| compound | space group | system | theory | remark | result |
|---|---|---|---|---|---|
| C$_7$H$_6$N$_2$S$_3$ | P2$_1$/c, monoclinic | - | ML-DFT-r2SCAN | without LO-TO splitting | maximum zone-center phonon frequency (no LO-TO splitting) 3189 cm-1 |
| WSi$_2$(110)/ML ZrNCl contact | - | - | ML-r2SCAN+rVV10 with HSE06 band edges | this method failed a lab check | φ$_{Bn}$ 0.14 eV |
| GdICl$_2$ | C2/m, monoclinic | - | ML-r2SCAN+rVV10 | - | enthalpy of formation -2.28 eV per atom |
| Al$_x$Ga$_{1-x}$N (x = 0.125)/In$_{0.1875}$Al$_{0.4375}$Ga$_{0.375}$N heterojunction on a (0001) AlN substrate | - | - | ML-HSE06 + spin-orbit coupling | this method failed a lab check | conduction-band edge of In$_{0.1875}$Al$_{0.4375}$Ga$_{0.375}$N above that of Al$_{0.125}$Ga$_{0.875}$N -0.28 eV |
| Zr$_3$AgHg$_2$ | Cmmm, orthorhombic | (201) face | ML-DFT-r2SCAN | - | surface energy per unit area 1.47 J/m² |
| Y$_3$W(PO$_4$)$_4$ | P1, triclinic | evaluated at temperature T = 300 K | ML-DFT-r2SCAN | - | κ$_L$ (isotopically pure) 3.16 W m⁻¹ K⁻¹ |
| tetragonal Bi$_2$O$_2$Se(112) deposited on hexagonal MoTe$_2$(0001), coincidence cell 2 | - | - | ML-r2SCAN+rVV10 with HSE06 band edges | - | valence-band edge of Bi$_2$O$_2$Se above that of MoTe$_2$ -0.09 eV |
| crystalline RuW on amorphous HfO2 with 2 O/nm² between them | - | - | ML-DFT-r2SCAN | a learned potential made the glass | rigid work of separation 2.72 J/m² |